Estimated by a model fitted to DFT

Calculations on tetragonal ZnGa<sub>2</sub>Se<sub>4</sub>(100) on a tetragonal Bi<sub>2</sub>OS<sub>2</sub>(001) substrate with ML-estimated r2SCAN+rVV10 yield a work of separation (WoS) of 0.22 J/m².
With ML-estimated r2SCAN+rVV10, we obtain for Nb(110) on Si-ended W5Si3(110) (W5Si3 structure) (remark: this method has passed no lab check, and failed one on pairs that react) an interfacial cleavage energy of 4.18 J/m².
With ML-estimated r2SCAN+rVV10, we obtain for Pnnm NiSb2(101) on Pm-3m CoAl(100) a work of separation (WoS) of 3.66 J/m².
With ML-estimated r2SCAN+rVV10, we obtain for orthorhombic BeSiN<sub>2</sub>(010) on a hexagonal BaAgP(0001) substrate a work of separation (WoS) of 0.74 J/m².